formula  theory  remark  W_sep [J m⁻²]
cubic MgAg(100)/hexagonal Hf(10-10) junction  ML-r2SCAN+rVV10  this method failed a lab check  2.98
Fd-3m C(110) on F-43m BeTe(100)  ML-r2SCAN+rVV10  this method failed a lab check  2.03
cubic ScAl3(111)/orthorhombic SrBi2Ta2O9(110) junction  ML-r2SCAN+rVV10  this method failed a lab check  1.77
cubic NaI(110)/cubic SrTiO3(100) junction  ML-r2SCAN+rVV10  this method failed a lab check  0.53
orthorhombic RuP2(010)/trigonal CaCd2P2(0001) junction  ML-r2SCAN+rVV10  this method failed a lab check  0.91
rhombohedral Bi3Se4(0001)/tetragonal AuI(001) junction  ML-r2SCAN+rVV10  this method failed a lab check  0.19
tetragonal Cu2ZnGeTe4(001)/monoclinic Al2O3(100) junction  ML-r2SCAN+rVV10  this method failed a lab check  0.38
R-3m NaTmS2(10-14) on P4mm CaTiO3(100)  ML-r2SCAN+rVV10  this method failed a lab check  1.57
F-43m GaSb(111)B on R-3 BiI3(01-12), fit 2  ML-r2SCAN+rVV10  this method failed a lab check  0.51
P42/mnm MgF2(110) on P63/mmc MnTe(10-12)  ML-r2SCAN+rVV10  this method failed a lab check  0.45
tetragonal LaOBr(001)/cubic Cs2PtCl6(110) junction, lattice match 2  ML-r2SCAN+rVV10  this method failed a lab check  0.17
tetragonal WSi2(001)/cubic CoGa(110) junction  ML-r2SCAN+rVV10  this method failed a lab check  3.44